Machine-learning estimates, not calculations

surrogate r2SCAN+rVV10 predicts that Fm-3m YP(100) on P4/nmm ThOS(001) (remark: this method failed a lab check: work of separation) has a work per unit area to separate the interface into two free surfaces of 1.3 J/m^2.
surrogate r2SCAN+rVV10 predicts that C2/m TaAs2(20-1) on Ccce AuSn4(010) has a work per unit area to separate the interface into two free surfaces of 1 J/m^2.
surrogate r2SCAN+rVV10 predicts that Pm-3m Pd3Sn(100) on Pm-3m NbIr3(111) has a work per unit area to separate the interface into two free surfaces of 4.2 J/m^2.
surrogate r2SCAN+rVV10 gives C2/m Hf2Te(001) on C2/c SrAl4O7(110) (remark: this method failed a lab check: work of separation) a work per unit area to separate the interface into two free surfaces of 1.3 J/m^2.
surrogate r2SCAN+rVV10 gives Fm-3m Pb(100) on R3m NiS(02-21) a work per unit area to separate the interface into two free surfaces of 1.1 J/m^2.
surrogate r2SCAN+rVV10 predicts that Al(111) on Mo-ended Mo3Si(110) (A15 structure) (remark: this method has passed no lab check, and failed one on pairs that react) has a reversible work per unit area to separate the interface into two free surfaces of 4.2 J/m^2.
surrogate r2SCAN+rVV10 predicts that Ni(111) on WSi2(001) (molybdenum disilicide structure) (remark: this method has passed no lab check, and failed one on pairs that react) has a reversible work per unit area to separate the interface into two free surfaces of 4.6 J/m^2.
surrogate r2SCAN+rVV10 gives P-6m2 NbN(10-11) on Cmcm CaAg(001) a work per unit area to separate the interface into two free surfaces of 2.2 J/m^2.